| Formula | Functional | Remark | Conduction band offset (second layer relative to the first layer) [eV] |
|---|---|---|---|
| β-In0.25Al0.75GaO3/β-Al1.5In0.25Ga0.25O3 heterojunction, strained to β-AlIn0.5Ga0.5O3 (010) | an ML model of a dielectric-dependent hybrid + spin-orbit coupling | this method failed a lab check | 0.4 |